Surrogate-model predictions

According to ML-r2SCAN meta-GGA, W migration by the interstitial mechanism in Si (Fd-3m) (diamond-cubic, charge +1) has a migration barrier of 1.79 eV. At the estimated HSE06 hybrid DFT level, niobium interstitial migration in ordered Si0.5Ge0.5 (F-43m) (ordered zinc-blende, 2+ charge state) shows a migration barrier of 2.09 eV.